Rough figures, taken from calculations and perturbed at random.

Using approximate HSE, we find that the barrier to long-range migration in three dimensions for O-vacancy-assisted migration of O-site S in HfSiO4 (I4_1/amd, zircon-type, net charge 0) (remark: At the highest saddle the closed shell isn't the lowest electronic state) is 3.9 eV.
Method: approximate r²SCAN; property: barrier to long-range migration in three dimensions; structure: B-vacancy-assisted migration of B-site Sn in BAs (F-43m, zinc-blende, doubly negative) (remark: The r2SCAN search in 216 sites also met a path whose top is at only about 3.6 eV); value: 4.11 eV.
Approximate r²SCAN | B interstitial migration in GaN (P6_3mc, wurtzite, singly positive) | energy barrier for migration within the (0 0 1) plane | 1.08 eV
According to approximate r²SCAN, the barrier to long-range migration in three dimensions for B interstitial migration in SiC (F-43m, 3C, triply positive) equals 2.79 eV.
What does approximate HSE give for the migration barrier along [0 1 0] of Sb interstitial migration in YF3 (Pnma, orthorhombic, triply positive)? 1.63 eV.
The table lists the approximate r²SCAN migration barrier along [0 1 0] for Si-vacancy-assisted migration of Si-site As in NiSi (Pnma, orthorhombic) as about 1.44 eV.
[approximate HSE] The migration barrier along [0 0 1] for Cu interstitial migration in TiO2 (P4_2/mnm, rutile, doubly positive, unpaired electrons: 1) is about 0.60 eV.
